1. AgAuCuIn (F-43m), (110) facet: ML-r²SCAN r²SCAN ΔE_ads(Cl) -1.00 eV
2. AlAs2KZn (P3m1), (10-10) facet: an ML model of the study of adsorption in HSE06+D4 (starting from r2SCAN's structures) adsorption energy of hydrogen from HSE06 with the D4 dispersion correction 0.38 eV
3. Y3B2 (P4/mbm), (201) surface: ML-r²SCAN r²SCAN ΔE_ads(N) -3.01 eV
4. C5Ta2Zr3 (C2/m), (001) facet: an ML model of the study of adsorption in HSE06 (starting from r2SCAN's structures) H adsorption energy (HSE06) -0.63 eV
5. Ba3GaSb3 (P3), (10-11) facet: ML-RPBE oxygen adsorption energy calculated with the RPBE functional -0.42 eV
6. CrNb4S8 (P63/mmc), (0001) facet: ML-r²SCAN r2SCAN-calculated adsorption energy E_ads for OH -1.19 eV
7. SiV4 (R32), (01-15) facet: ML-RPBE hydrogen adsorption energy calculated with the RPBE functional -1.00 eV
8. NiSi5Sr3 (P-62m), (11-21) facet: ML-RPBE DFT-RPBE OH adsorption energy -1.46 eV
9. CdP (Pm-3m), (110) facet: ML-RPBE oxygen adsorption energy calculated with the RPBE functional 0.35 eV
10. In3IrMg6 (P21/m), (31-1) facet: ML-RPBE DFT-RPBE CO adsorption energy -1.32 eV
11. CoPdZn2 (Fm-3m), (110) surface: ML-BEEF-vdW, on RPBE's structures E_ads(O) from BEEF-vdW 0.05 eV
12. La3Y5S8 (R-3m), (10-11) surface: an ML model of the study of adsorption in HSE06 (starting from r2SCAN's structures) H adsorption energy (HSE06) -0.61 eV
13. Cu3MnS7Si2Zn (Cc), (010) facet: an ML model of the study of adsorption in HSE06 (starting from r2SCAN's structures) H adsorption energy (HSE06) -0.14 eV
14. Fe7MnNi16 (P1), (100) facet: ML-RPBE sulfur adsorption energy calculated with the RPBE functional -1.94 eV
15. GaNdRu (Pnma), (301) facet: ML-r²SCAN r2SCAN-calculated adsorption energy E_ads for COOH -2.35 eV
16. AuCa3In (Fmmm), (131) facet: an ML model of the study of adsorption in HSE06+D4 (starting from r2SCAN's structures) adsorption energy of sulfur from HSE06 with the D4 dispersion correction -3.01 eV
17. MgIn6S8 (P1), (100) surface: ML-r²SCAN r2SCAN-calculated adsorption energy E_ads for OH 0.21 eV
18. BPd3Sb5 (P31m), (0001) facet: ML-RPBE sulfur adsorption energy calculated with the RPBE functional 0.10 eV
19. monazite-type O4SeSr, (10-1) facet: ML-r²SCAN r²SCAN ΔE_ads(H) 0.42 eV
20. Ba3Pt8Rb (R3m), (11-20) facet: an ML model of the study of adsorption in HSE06+D4 (starting from r2SCAN+rVV10's structures) adsorption energy of hydrogen from HSE06 with the D4 dispersion correction -1.12 eV
21. NPbSm2 (P4/nmm), (001) facet: ML-r²SCAN r2SCAN-calculated adsorption energy E_ads for COOH -1.28 eV
22. Tm2Cu2In (P4/mbm), (221) surface: an ML model of the study of adsorption in HSE06+D4 (starting from r2SCAN's structures) adsorption energy of hydrogen from HSE06 with the D4 dispersion correction -0.98 eV
23. AlMoP (P3212), (2-1-11) facet: an ML model of the study of adsorption in HSE06 (starting from r2SCAN's structures) HSE06 adsorption energy of CO -2.07 eV
24. Zn3As4 (R-3m), (0001) surface: an ML model of the study of adsorption in HSE06 (starting from r2SCAN+rVV10's structures) S adsorption energy (HSE06) 0.11 eV